Estimates, from a fitted model

# ML-estimated formation enthalpy [eV/atom]; ML-estimated hardness [GPa]; ML-estimated bulk modulus [GPa]; ML-estimated volume per atom [Å³]
Al5Co2SrTi | -0.42 7.3 94 16.78
Ti2In2O7 | -2.65 11 207 11.31
Ag16Ge5S18 | -0.28 1.5 44.1 21.5
BiGe | 0.00 1.2 49.7 26.9
F2La | -3.91 3.7 80 16.81
CrK2Te4 | -0.64 1.0 14.8 36.1
F8ReSSb | -2.02 1.9 15.8 16.15
EuF3Rb [Pm-3m] | -3.59 2.1 41.2 20.4
CeWCl | -1.06 3.6 70 23.3
AsPr2Se2 | -1.93 3.0 67 26.7
GdTi2 [Fm-3m] | -0.04 2.0 70 21.9
O13Rb3Si2Ta3 | -2.95 8.0 116 14.25
KReS4 | -0.67 1.4 16.5 25.6
AlF10KSm2 | -4.07 3.4 65 13.66
As0.99Sb1.01O3 | -1.42 1.8 22.4 16.16
CdCo6S16Tl6 | -0.43 2.2 43.1 21.2
B2Mn3O12Si3 | -2.76 10 143 10.10
AlFO | -3.73 12 156 9.65
Cd2Cl3CoN | -0.81 1.9 37.2 21.3
In17Sn12 [I-43m] | -0.03 1.0 42.5 27.4
Cl2Y | -2.30 1.8 28.0 25.8
H2NiO9SSi2 | -2.03 6.2 72 10.23
B4F2O6Sr | -3.02 5.8 59 11.21
BaRb2H2SO6 | -2.07 1.3 33.2 15.58
Cd3SbCl3 | -0.86 1.1 30.7 28.7
C2Ru [P4_2/mnm] | 0.24 22 303 9.32
NaTe2 | -0.51 0.9 18.7 32.4
B6Ca4O16S | -2.90 5.5 94 11.07
ordered KI0.5Br0.5 | -1.86 0.077 13.6 40.0
RhTa2 | -0.33 6.5 235 16.52
CuI7Nb | -0.42 1.0 12.3 37.2
As3La4 | -1.47 3.8 75 27.9